In4SnTe4 (#217) by ML-r2SCAN+rVV10 and r2SCAN => binding energy of the electron polaron 4 meV
Zr2Sc4Al3Ni9 (#162) by ML-r2SCAN meta-GGA => reflectivity (550 nm) 49 %